Estimates from a network trained on simulations for materials that may not exist (not first-principles results):

Crystal; Space group; System; Functional; Remark; (1+/0) donor level above the valence band [eV]
cubic LaNiSb (lanthanum nickel antimonide); No. 216; vanadium substituting for lanthanum; ML-r2SCAN+rVV10 with HSE06 band edges; further charges may be stable; 0.10
C9H7AgN2; P21; O on N's site; ML-HSE; further charges may be stable; 2.04
PtGeSe; Pca21; interstitial H; ML-r2SCAN with HSE06 band edges; further charges may be stable; 0.83
tetragonal F1 Mg1 Sb1 Sr1; No. 129; aluminum substituting for magnesium; ML-HSE; further charges may be stable; 1.68
cubic SrCd3O4 (strontium cadmium oxide); No. 221; fluorine substituting for oxygen; ML-HSE; further charges may be stable; 1.20
monoclinic yttrium ruthenate; No. 12; nitrogen substituting for oxygen; ML-HSE; further charges may be stable; 0.51
ZnSn2O5; Cmcm; O vacancy; ML-DD-RSH-CAM; further charges may be stable; 3.57
triclinic Hf2 In5 S10 Sc3 Se6; No. 2; iodine substituting for sulfur; ML-HSE; further charges may be stable; 1.82
triclinic aluminum vanadate; No. 2; hydrogen interstitial; ML-DD-RSH-CAM; further charges may be stable; 2.99
TaRuSb; F-43m; Se on Sb's site; ML-r2SCAN with HSE06 band edges; further charges may be stable; 1.26
Li3CrAgGe2S5; Cmm2; S on Cr's site; ML-HSE; further charges may be stable; 0.21
tetragonal GaInAs2 (gallium indium arsenide); No. 122; antisite arsenic on the gallium sublattice; ML-r2SCAN with HSE06 band edges; further charges may be stable; 0.66
tetragonal Cl1 Se1 Y1; No. 129; vacancy on the selenium sublattice; ML-HSE; further charges may be stable; 1.97
trigonal Ag1 P2 S6 Sc1; No. 163; fluorine substituting for sulfur; ML-r2SCAN+rVV10 with HSE06 band edges; further charges may be stable; 1.27
YAgMgF6; P42nm; Zr on Y's site; ML-r2SCAN with HSE06 band edges; further charges may be stable; 4.08
tetragonal MgZrN2 (magnesium zirconium nitride); No. 141; selenium substituting for nitrogen; ML-HSE; further charges may be stable; 1.62
monoclinic Bi2 P1 S2; No. 12; hydrogen interstitial; ML-r2SCAN+rVV10 with HSE06 band edges; further charges may be stable; 0.83
orthorhombic NaBeN (sodium beryllium nitride); No. 64; aluminum substituting for beryllium; ML-DD-RSH-CAM; further charges may be stable; 2.87
cubic Mg3ZnO4 (magnesium zinc oxide); No. 215; antimony substituting for oxygen; ML-HSE; further charges may be stable; 2.61
triclinic Hf7ZrO16 (hafnium zirconium oxide); No. 1; manganese substituting for hafnium; ML-DD-RSH-CAM; further charges may be stable; 0.66
CuInO2; P63/mmc; interstitial O; ML-r2SCAN with HSE06 band edges; further charges may be stable; 0.79
BaSnO3; Pm-3m; interstitial H; ML-HSE; further charges may be stable; 2.53
SrSi7P10; P1; Se on P's site; ML-r2SCAN with HSE06 band edges; further charges may be stable; 1.33
cubic Ga3AlN4 (gallium aluminum nitride); No. 215; tellurium substituting for nitrogen; ML-r2SCAN with HSE06 band edges; further charges may be stable; 3.52